A fitted model's guesses (not calculations):

ML-r²SCAN+rVV10 run on NbO (110) (Pm-3m) on a SnTe (110) (Fm-3m) substrate (remark: this method failed a lab check) finished: work of separation = 1.37 J/m²